ML estimates for real and hypothetical materials:

ML-r2SCAN run on Mo, Sr at infinite dilution finished: heat of solution from its element = 4.8 eV
ML-r2SCAN run on C3H6N4O3 (space group C2/c) finished: mean linear thermal expansion at 300 K = 22 ppm/K